GaZnAsS (space group #156), at T = 300 K by ML-r2SCAN → lattice thermal conductivity at a crystallite size of 100 nm 8 W/mK
SnP₂Se₆ (space group #12), at T = 300 K by ML-r2SCAN+rVV10 → lattice thermal conductivity at a crystallite size of 100 nm 1.5 W/mK